{"formula": "Ca2Ge3O8", "sg": "C2/m", "case": "(110) surface", "xc": "ML-r2SCAN", "surface formation energy [J m-2]": 0.93}
{"formula": "Pd2Cu5Zn", "sg": "Pbam", "case": "(041) surface", "xc": "ML-r2SCAN", "surface formation energy [J m-2]": 1.50}